Properties predicted by machine learning:

hexagonal Cu4I6F (space group P63mc, #186) | ML-r2SCAN+rVV10 | unscreened plasma frequency 1.48 eV
Mg2PtSi (space group P63/mmc) | ML-r2SCAN meta-GGA | unscreened plasma frequency 4.76 eV
tetragonal Mo2ZnGa3 (space group P4/nmm, #129) | ML-r2SCAN meta-GGA | unscreened plasma frequency 3.66 eV
tetragonal MgZrAs (space group P4/nmm, #129) | ML-r2SCAN meta-GGA | unscreened plasma frequency 3.45 eV